Surrogate-model predictions for known or invented materials (not calculations)

According to ML-r2SCAN with HSE06 band edges, lithium substituting for beryllium in ordered BeSiAs0.5P1.5 in C2 (at the allowed chemical potentials that minimize its formation energy) (remark: further charges may be stable) has a defect formation energy E^f for a mid-gap Fermi level of 1.08 eV. At the ML-r2SCAN+rVV10 with HSE06 band edges level, ruthenium substituting for arsenic in BaGe2As2 in P42mc (at the allowed chemical potentials that minimize its formation energy) (remark: further charges may be stable) shows a defect formation energy E^f for a mid-gap Fermi level of 2.61 eV.